Na2VO(P2O7) in P21/c, neutral O vacancy, O-rich by ML-r²SCAN+U => energy of formation 3.9 eV
Ba4Pt2TiO8Se2 in #7 by ML-hybrid DFT (HSE06) => predicted bandgap 2.2 eV
Pr2Fe2Cu in C2/c, (010) surface by ML-DFT (r2SCAN) => WF 2.9 eV
DyRuSi2 in #11, neutral dysprosium vacancy, Dy-rich limit by ML-DFT (r2SCAN) => energy of formation 4.4 eV
Na on diamond(001) by ML-DFT (r2SCAN) => interfacial energy 4.5 J m⁻²
PbMoO4 in #2, (2-21) surface by ML-DFT (r2SCAN) => ionisation energy 6.7 eV
HfN (100) on a NbIr3 (100) substrate by ML-r²SCAN+rVV10 (remark: this method failed a lab check) => ideal work of separation 4.1 J m⁻²
VW2O6 in P3 by ML-r²SCAN+U => incompressibility 218 GPa